Surrogate-model predictions

[ML-predicted r²SCAN+rVV10] orthorhombic Ta5B6 (010) with a tetragonal Ta2B (101) overlayer: work of separation = 5.34 J/m²
[ML-predicted r²SCAN+rVV10] perovskite LaRhO3 (110) with a C49 ZrSi2 (001) overlayer (remark: this method failed a lab check: work of separation): work of separation = 2.84 J/m²
[ML-predicted r²SCAN+rVV10] AlB2-type ThNi2 (10-10) with an antifluorite Rh2P (100) overlayer: work of separation = 4.96 J/m²
[ML-predicted r²SCAN+rVV10] trigonal Ta2C (0001) with a L12 ScRh3 (111) overlayer: work of separation = 5.34 J/m²
[ML-predicted r²SCAN+rVV10] kagome CoSn (0001) with an orthorhombic Fe3C (010) overlayer: work of separation = 4.65 J/m²
[ML-predicted r²SCAN+rVV10] hcp Lu (0001) with a TiSi2 (001) (Cmcm) overlayer: work of separation = 3.31 J/m²
[ML-predicted r²SCAN+rVV10] interface between Zr (0001) and WO3 (010) (remark: this method failed a lab check: a work of adhesion's change between two substrates): work of separation = 3.54 J/m²
[ML-predicted r²SCAN+rVV10] cubic Si (100) with a tetragonal FePd (101) overlayer (remark: this method failed a lab check: work of separation): work of separation = 3.1 J/m²
[ML-predicted r²SCAN+rVV10] rhombohedral RbLaS2 (0001) with a cubic GaSb (110) overlayer: work of separation = 0.19 J/m²
[ML-predicted r²SCAN+rVV10] hexagonal Zr (10-10) with a tetragonal Cr5B3 (112) overlayer: work of separation = 4.85 J/m²
[ML-predicted r²SCAN+rVV10] ferroelectric orthorhombic ZrO2 (210) with a MAX-phase Ti2AlN (0001) overlayer (remark: this method failed a lab check: work of separation): work of separation = 2.41 J/m²
[ML-predicted r²SCAN+rVV10] antifluorite Ir2P (100) with a CsCl-type PrCd (100) overlayer: work of separation = 4.74 J/m²
[ML-predicted r²SCAN+rVV10] orthorhombic ZrSi (010) with a bcc V (100) overlayer: work of separation = 3.64 J/m²
[ML-predicted r²SCAN+rVV10] Ce(001) on C-ended Ti3AlC(001) (antiperovskite structure) (remark: this method has passed no lab check, and failed one on pairs that react): work of separation = 2.52 J/m²
[ML-predicted r²SCAN+rVV10] β-TeO3 (01-12) with a tetragonal ZnF2 (100) overlayer: work of separation = 1.57 J/m²
[ML-predicted r²SCAN+rVV10] cubic LaTe (100) with a hexagonal SrPd5 (10-10) overlayer: work of separation = 2.73 J/m²
[ML-predicted r²SCAN+rVV10] interface between Sc (0001) and tetragonal zirconia-structured HfO2 (101) (remark: this method failed a lab check: a work of adhesion's change between two substrates): work of separation = 2.15 J/m²
[ML-predicted r²SCAN+rVV10] F-43m BeSe(111)A on R-3m GeSb2Te4(0001): work of separation = 0.3 J/m²
[ML-predicted r²SCAN+rVV10] Pb(001) on C-ended W2C(110) (ζ-Fe2N structure) (remark: this method has passed no lab check, and failed one on pairs that react): work of separation = 1.41 J/m²
[ML-predicted r²SCAN+rVV10] fcc Pt (111) with a tetragonal CuAl2 (211) overlayer: work of separation = 4.58 J/m²
[ML-predicted r²SCAN+rVV10] orthorhombic TiSi (001) with a trigonal Ta2C (0001) overlayer: work of separation = 4.03 J/m²
[ML-predicted r²SCAN+rVV10] cubic Li2AgSb (110) with a cubic LaTe (100) overlayer (remark: this method failed a lab check: work of separation): work of separation = 0.83 J/m²
[ML-predicted r²SCAN+rVV10] PbFCl-type LaSF (001) with a hexagonal MoN (11-20) overlayer (remark: this method failed a lab check: work of separation): work of separation = 1.34 J/m²
[ML-predicted r²SCAN+rVV10] cubic GaP (110) with a CsCl-type TmTl (110) overlayer (remark: this method failed a lab check: work of separation): work of separation = 1.9 J/m²